Approximate values: calculated results with some random noise added.

The value we adopt for the approximate DFT-r2SCAN interfacial segregation energy (Si bulk reference) of substitutional Sn on Ge or Si sites at the Si0.5Ge0.5/Si(111) interface (0.65·10¹⁴ at./cm²) (remark: the alloy is an ordered stand-in) is -0.01 eV.
Next is Al migration by the vacancy mechanism in SiC (P63mc, 4H, on Si's site, paired with a vacancy of Si, charge -2, unpaired electrons: 3) (remark: The lowest form has the vacancy as far from the guest as the definition allows, so they may repel, and be kept together only by the definition; If the spin changes on the way, to 1 unpaired electrons, the barrier in r2SCAN could be as low as 3.64 eV), where approximate DFT-r2SCAN puts the migration energy in the (0 0 1) plane at about 3.91 eV.
The entry for In on Ga's site next to S on O's site in β-Ga2O3 (C2/m) records the approximate DFT-HSE06 metastable transition level ε(+2/+3) measured from the VBM as about 0.35 eV.
Approximate DFT-r2SCAN predicts the W_sep (unrelaxed) for a crystalline MoRh gate electrode on HfO2, interfacial oxygen 2 nm⁻² (remark: a learned potential made the glass) to be 2.53 J/m^2.
Entry for a defect pair of a carbon-for-nitrogen substitution and the oxygen interstitial in beta-Si3N4: approximate DFT-r2SCAN E_bind (positive means attraction) for C(N)^{•} + O(i)^{×} -> (C(N)-O(i))^{•} = about 2.0 eV.
Approximate DFT-r2SCAN predicts the interfacial segregation energy (Si bulk reference) for Tl in place of Ge or Si at the interface of Ge on Si(110) (1.59×10¹⁴ per cm²) to be about -0.33 eV.
Approximate PBE0 | a defect pair of a zirconium-for-hafnium substitution and a missing hafnium atom in polar orthorhombic HfO2 (Pca21, no. 29) (remark: the host may rearrange around Zr_Hf–v_Hf(-1); Zr_Hf–v_Hf can rearrange into a lower defect) | transition level ε(−2/−1) measured from the VBM | 2.7 eV
Approximate r2SCAN (Ansatz, on VASP's structure, k points: 4) | substitutional P on Si site 1 (1 Ni and 3 Si neighbors) in the film of the amorphous Ni0.50Si0.50/Si contact (sample 3) | bulk-to-site segregation energy | about -1.15 eV
Here the E_bind (positive means attraction) for n-type limit, EF = Ec for a defect pair of a magnesium-for-gallium substitution and a missing gallium atom in monoclinic Ga2O3 (remark: Mg_Ga–v_Ga(-4) may not be converged; Mg_Ga–v_Ga can rearrange into a lower defect; v_Ga can rearrange into a lower defect) is given by approximate DFT-HSE06 as -0.5 eV.
[approximate DFT-HSE06] The E_bind (positive means attraction) for neutral pair from neutral constituents for a defect pair of a hafnium-for-silicon substitution and the potassium interstitial in α-quartz SiO2 (remark: the host may rearrange around Hf_Si–K_i(0)) is about 0.69 eV.
Approximate r2SCAN+rVV10 with HSE06 band edges puts the band offset VBM(bottom layer) − VBM(top layer) for a MgBr2/HfNBr heterobilayer (remark: this method failed a lab check: barrier for holes) at about 1.2 eV.
For the bulk-to-site segregation energy for the Ga-for-Si substitution in layer 2 of a-Ti0.33(Si,Ge)0.67/Si0.5Ge0.5 interface sample 4 (site 1, NN: 1 Ge + 3 Si), the approximate r2SCAN (VASP, relaxed) value is -0.79 eV.
When substitutional Al on Ge or Si sites at the Si0.75Ge0.25/Si(110) interface (1.19·10¹⁴ at./cm²) (remark: the alloy is an ordered stand-in) is treated with approximate DFT-r2SCAN, the partition energy in Si0.75Ge0.25 relative to Si is -0.16 eV.
In the case of a SnS/MoTeSe heterobilayer (remark: this method failed a lab check: barrier for holes), the band offset VBM(bottom layer) − VBM(top layer) from approximate r2SCAN+rVV10 with HSE06 band edges is -0.4 eV.
We consider Cu(001) on La2SiO5(100) (X1 oxyorthosilicate structure) (remark: this method failed a lab check: a work of adhesion's change between two substrates), for which the approximate r2SCAN+rVV10 W_sep is about 1.00 J/m^2.
